Estimates for ideal, clean interfaces

crystal & functional & remark & work of separation [J/m²] \\
\hline
orthorhombic SrZrO$_3$(001)/cubic TlBr(110) interface & ML-r2SCAN+rVV10 & - & 0.83 \\
hexagonal Ta$_4$AlC$_3$(0001)/hexagonal Zr$_5$Si$_3$(10$\bar{1}$0) interface & ML-r2SCAN+rVV10 & - & 4.42 \\
cubic NbC(100)/cubic ZrRh$_3$(110) interface & ML-r2SCAN+rVV10 & - & 3.41 \\
cubic TbTe(100)/cubic Ti$_3$InN(100) interface & ML-r2SCAN+rVV10 & - & 2.04 \\
Ba(110)–Fe2P-structured Pd$_2$Si(10$\bar{1}$1) interface & ML-r2SCAN+rVV10 & this method has passed no lab check, and failed one on pairs that react & 2.24 \\
trigonal CaZn$_2$P$_2$(10$\bar{1}$1)/tetragonal PbTiO$_3$(100) interface & ML-r2SCAN+rVV10 & - & 1.21 \\
Fm-3m TiC(100) on P6/mmm AlB2(0001) & ML-r2SCAN+rVV10 & - & 2.48 \\
Fm-3m Xe(110) on Pm-3m K3AuO(110) & ML-r2SCAN+rVV10 & - & 0.15 \\
I4/mmm TiAl3(112) on Fm-3m ZrB12(110) & ML-r2SCAN+rVV10 & - & 3.71 \\
hexagonal Ta$_5$N$_6$(0001)/orthorhombic YGe(001) interface & ML-r2SCAN+rVV10 & - & 2.09 \\
cubic NdZn(111)/cubic YbIn(111) interface & ML-r2SCAN+rVV10 & - & 2.52 \\
trigonal PtTe$_2$(0001)/orthorhombic K$_2$PtS$_2$(011) interface & ML-r2SCAN+rVV10 & this method failed a lab check: work of separation & 0.36 \\